ML-r²SCAN+rVV10 shifted to the HSE06 gap predicts that LuBiAsCl$_{3}$ (P$\bar{3}$) has an Abbe number V$_{d}$ of 6.5.
ML-r²SCAN+rVV10 shifted to the HSE06 gap predicts that C$_{14}$H$_{9}$FBr$_{4}$O$_{2}$ (P2$_{1}$) has an Abbe number V$_{d}$ of 21.6.
ML-r²SCAN shifted to the HSE06 gap predicts that ZnTi(AsO4)2 (C2/m) has an Abbe number V$_{d}$ of 26.9.
ML-r²SCAN shifted to the HSE06 gap gives TlHP$_{2}$O$_{6}$ (P$\bar{1}$) an Abbe number V$_{d}$ of 44.7.
ML-r²SCAN shifted to the HSE06 gap predicts that TlWO$_{4}$F (C2/m) has an Abbe number V$_{d}$ of 29.6.
ML-r²SCAN+rVV10 shifted to the HSE06 gap gives RbNaIn2Cl8 (I-4) an Abbe number V$_{d}$ of 35.1.
ML-r²SCAN+rVV10 shifted to the HSE06 gap predicts that Ca2Be2Te3S (Cmce) has an Abbe number V$_{d}$ of 12.1.
ML-r²SCAN shifted to the HSE06 gap predicts that SrHfV2O8 (P21) has an Abbe number V$_{d}$ of 26.6.
ML-r²SCAN+rVV10 shifted to the HSE06 gap gives CaICl (P2$_{1}$/m) an Abbe number V$_{d}$ of 29.7.
ML-r²SCAN shifted to the HSE06 gap predicts that Zn$_{15}$Hf$_{16}$OsO$_{48}$ (R3) has an Abbe number V$_{d}$ of 29.1.
ML-r²SCAN+rVV10 shifted to the HSE06 gap predicts that C8H10 (P21/c) has an Abbe number V$_{d}$ of 32.3.
ML-r²SCAN shifted to the HSE06 gap gives SrZnGeO$_{4}$ (P6$_{3}$) an Abbe number V$_{d}$ of 45.0.